Machine-learning estimates, not calculations

formula & symmetry & system & theory & remark & result \\
\hline
4H-SiC & P63mc & Fe on Si's site next to O on C's site & estimated HSE & - & binding energy (isolated defects minus complex) for EF at midgap 2.05 eV \\
InGaZnO4 (IGZO) & P2/m, No. 10 & defect pair of F at an interstitial site and In-site Si (F_i–Si_In), atomically ordered alloy & ML-predicted HSE & - & binding energy (isolated defects minus complex) for Si_In (q = +1) + F_i (q = 0) → (Si_In–F_i) (q = +1) 0.43 eV \\
cubic gallium arsenide & - & defect pair of H at an interstitial site and As-site F (H_i–F_As) & ML-estimated HSE & shallow levels aren't counted & trap level Et − Ev (+1/-1) 1.13 eV \\
low quartz (silica) & - & defect pair of Si-site Y and Si-site As (Y_Si–As_Si) & ML-predicted HSE & - & binding energy (isolated defects minus complex) for EF at the VBM -0.07 eV \\
beta-Si3N4 & P63/m & interstitial K next to interstitial Li & estimated HSE & - & binding energy (isolated defects minus complex) for K_i (q = -1) + Li_i (q = -1) → (K_i–Li_i) (q = -2) 0.21 eV \\
wurtzite beryllium oxide & - & Ga_i migration, q=0 & ML-r²SCAN & - & migration barrier 1.05 eV \\
diamond cubic Si & Fd-3m & interstitial Be next to interstitial Co & ML-estimated HSE & shallow levels aren't counted & trap level Et − Ev (+1/0) 1.1 eV \\
monoclinic hafnium oxide & P21/c, No. 14 & defect pair of O-site Se and Hf-site Nb (Se_O–Nb_Hf) & ML-HSE & - & binding energy (isolated defects minus complex) for Nb_Hf (q = +1) + Se_O (q = +2) → (Nb_Hf–Se_O) (q = +3) -0.22 eV \\
alpha-Al2O3 & R-3c & F on O's site next to S on O's site & ML-predicted HSE & - & binding energy (isolated defects minus complex) for F_O (q = -1) + S_O (q = 0) → (F_O–S_O) (q = -1) 0.78 eV \\
monoclinic zirconia & - & defect pair of Zr-site Si and Zr-site Ba (Si_Zr–Ba_Zr) & surrogate HSE & shallow levels aren't counted & trap depth Ec − Et (0/-2) 3.32 eV \\
bulk 2H-tungsten disulfide & - & Cu_i migration, q=0 & ML-estimated HSE & - & migration barrier 0.62 eV \\
beta-Ga2O3 & C2/m & Sc on Ga's site next to Sn on Ga's site & ML-estimated HSE & - & binding energy (isolated defects minus complex) for Fermi level at the host's own trapped hole's level 0 eV \\
rhombohedral lanthanum aluminate & R-3c, No. 167 & defect pair of N at an interstitial site and La-site Si (N_i–Si_La) & ML-estimated HSE & - & binding energy (isolated defects minus complex) for Si_La (q = +1) + N_i (q = -1) → (Si_La–N_i) (q = 0) 1.57 eV \\
bixbyite indium oxide & Ia-3, No. 206 & defect pair of Cu at an interstitial site and In-site Sn (Cu_i–Sn_In) & surrogate HSE & shallow levels aren't counted & trap level Et − Ev (+3/+2) 1.03 eV \\
cuprite (cuprous oxide) & - & defect pair of Cr at an interstitial site and Cu-site Ge (Cr_i–Ge_Cu) & surrogate HSE & - & binding energy (isolated defects minus complex) for Ge_Cu (q = 0) + Cr_i (q = 0) → (Ge_Cu–Cr_i) (q = 0) 0.86 eV \\
wurtzite gallium nitride & - & Bi_i migration, q=+1 & ML-HSE & - & migration barrier 1.52 eV \\
2H-aluminum nitride & - & defect pair of N-site Cl and Al-site B (Cl_N–B_Al) & ML-estimated HSE & - & binding energy (isolated defects minus complex) for EF at the CBM 1.59 eV \\
garnet YAG & - & As_i migration, q=+3 & estimated r²SCAN & - & migration barrier 1.13 eV \\
CaF2 & Fm-3m & La migration by the interstitial mechanism, fluorite-type, charge +3 & ML-predicted HSE & - & migration barrier 2.8 eV \\
bixbyite yttrium oxide & - & vacancy-assisted diffusion of substitutional Ti on Y sites, q=-3 & estimated HSE & - & migration barrier 2.67 eV \\
zinc-blende aluminum arsenide & F-43m, No. 216 & defect pair of F at an interstitial site and Cr at an interstitial site (F_i–Cr_i) & surrogate HSE & - & binding energy (isolated defects minus complex) for Cr_i (q = +1) + F_i (q = -1) → (Cr_i–F_i) (q = 0) 0.73 eV \\
rutile titanium dioxide & - & Cu_i migration, q=+3 & ML-predicted HSE & - & migration barrier 0.5 eV \\
fcc gold & - & vacancy-assisted diffusion of substitutional Ta on Au sites & estimated r²SCAN & - & migration barrier 1.05 eV \\
ZrN & Fm-3m & Fe migration by the vacancy mechanism, rock-salt, on Zr's site, paired with a vacancy of Zr & estimated r²SCAN & - & migration barrier 3.4 eV \\
zircon-type ZrSiO4 & - & Be_i migration, q=+2 & ML-r²SCAN & - & migration barrier 0.35 eV \\
CuAu-type GaInAs2 & - & defect pair of As-site S and As-site Cl (S_As–Cl_As), atomically ordered alloy & ML-estimated HSE & - & binding energy (isolated defects minus complex) for neutral pair from neutral constituents 0.26 eV \\
zinc-blende InP & F-43m & C on P's site next to W on In's site & estimated HSE & shallow levels aren't counted & trap level Et − Ev (+2/+1) 0.7 eV \\
ZnTe (zinc telluride) & F-43m, No. 216 & defect pair of Te-site P and Te-site O (P_Te–O_Te) & ML-predicted HSE & - & binding energy (isolated defects minus complex) for O_Te (q = 0) + P_Te (q = -1) → (O_Te–P_Te) (q = -1) 0.09 eV \\
alpha-quartz GeO2 & P3121 & Se on O's site next to interstitial Cr & surrogate HSE & shallow levels aren't counted & trap depth Ec − Et (+4/+3) 5.36 eV \\